Surrogate-model predictions

ML-r²SCAN+rVV10 gives P4/mmm MnPt(001) on Fd-3m ZrW2(100) a W_sep of 4.9 J m⁻².
ML-r²SCAN+rVV10 gives the trigonal Ti3O(0001)/pyrite-type PdSb2(111) interface a W_sep of 3.43 J m⁻².
ML-r²SCAN+rVV10 predicts that Fm-3m Ag(110) on Immm V3B4(001) has a W_sep of 3.03 J m⁻².
ML-r²SCAN+rVV10 gives the oP10-CrB4(100)/hexagonal Sr(0001) interface a W_sep of 2.64 J m⁻².
ML-r²SCAN+rVV10 predicts that Pm-3n V3Si(100) on Pm-3m HoTl(100) has a W_sep of 3.2 J m⁻².
ML-r²SCAN+rVV10 predicts that Pm-3m Sr3SnO(110) on F-43m InAs(110) (remark: this method failed a lab check: work of separation) has a W_sep of 0.9 J m⁻².
ML-r²SCAN+rVV10 gives the tetragonal ZrSiS(001)/cubic V3Sb(110) interface a W_sep of 2.67 J m⁻².
ML-r²SCAN+rVV10 gives P42/mnm RuO2(110) on P42/mnm CoGa3(001) a W_sep of 2.33 J m⁻².